Approximate values from a learned model for possibly hypothetical materials.

Formula, Symmetry, System, Functional, Remark, Result
amorphous magnesium aluminum oxynitride (Mg0.59Al0.41O0.761N0.296), -, -, ML-r²SCAN, a learned potential made the glass, static relative permittivity εr 10.0
Sc2RuAl4Ge2 (100), "I4/mmm, no. 139", -, ML-r²SCAN, -, vacuum work function 4.23 eV
Mn7InGa2, Fm-3m, -, ML-r²SCAN, -, bulk modulus B0 81 GPa
MgIn2SiN4, I-42m, "(102) surface, from the bulk band edges", ML-r²SCAN, -, valence band maximum below the vacuum level 5.57 eV
Pd(001) on Sc2O3(110), -, -, ML-r²SCAN+rVV10 with HSE06 band edges, -, electron barrier height 2.94 eV
Ba2NiOsO6, "P-3m1, no. 164", -, ML-r²SCAN+U, without LO-TO splitting, highest-frequency Γ mode without LO–TO splitting 744 cm^-1
Pnnm FeAs2(101) on R-3m RbPrSe2(0001), -, -, ML-r²SCAN+rVV10 with HSE06 band edges, 4f levels left out, valence band step from RbPrSe2 to FeAs2 -0.52 eV
"amorphous Te-Se-Ca-Ge (26 at.% Se, 17 at.% Ca and 16 at.% Ge, balance Te)", -, -, ML-r²SCAN, a learned potential made the glass, static relative permittivity εr 18.0
Ca3Mg4In4, Immm, -, ML-r²SCAN, -, modulus of elasticity in shear 24.6 GPa
MgIn2, "I41/amd, no. 141", "In diffusing interstitially, path: the easiest", ML-r²SCAN on a learned potential's paths, -, activation energy for migration 0.05 eV
SrTaSnMoO6, "Fm-3m, no. 225", -, ML-r²SCAN+U, -, electron effective mass m* 0.73 m_0
RhWAu, Cmcm, -, ML-r²SCAN, -, ωp 5.00 eV
crystalline Ta3Hf on amorphous Al2O3, -, -, ML-r²SCAN, a learned potential made the glass; this method failed a lab check, effective work function of the metal on the dielectric 3.84 eV
DyZnAsO, "P63mc, no. 186", H at an interstitial site, "an ML model of the study of a defect (r²SCAN, against HSE06's band edges)", further charges may be stable, "defect formation energy for a midgap Fermi level, minimized over the allowed atomic chemical potentials 0.95 eV"
CaV2O6 (001), "Pnma, no. 62", -, an ML model of the study of adsorption in HSE06+D4 (starting from r²SCAN's structures), -, energy of adsorption of hydrogen from D4-corrected HSE06 -0.77 eV
Ca7SnP6, "Ibam, no. 72", -, ML-HSE06, -, predicted band gap 1.64 eV